{"compound": "R-3m KTbS2(0001) on Fm-3m SrS(100)", "method": "ML-r²SCAN+rVV10 with HSE06 band edges", "remark": "4f levels left out", "valence band offset of the film with respect to the substrate [eV]": 2.32}